Estimated by a model fitted to DFT

compound & theory & remark & interfacial work of separation [J m⁻²] \\
\hline
Pt2Ge3(201) on top of RhSi(100) & estimated r²SCAN+rVV10 & - & 2.25 \\
SnS2(0001) on top of Cu2HgSiTe4(103) & estimated r²SCAN+rVV10 & - & 0.24 \\
FeRh(111) on top of Na3As(0001) & estimated r²SCAN+rVV10 & this method failed a lab check: work of separation & 1.55 \\
Ca(111) on top of HfC(100) & estimated r²SCAN+rVV10 & - & 1.67 \\